Compound, Method, Remark, Predicted bandgap without tail states [eV]
"non-crystalline germanium-antimony-selenium (14 at.% Ge, 15 at.% Sb and 71 at.% Se)", ML-r2SCAN+D3, a learned potential made the glass, 1.52
amorphous Sb39Si11Se32S18, ML-r2SCAN+D3, a learned potential made the glass, 1.51
amorphous As40Ge8Se52, ML-HSE06, a learned potential made the glass, 2.16
amorphous Ge12Si19Ga5Se37S27, ML-HSE06, a learned potential made the glass, 2.73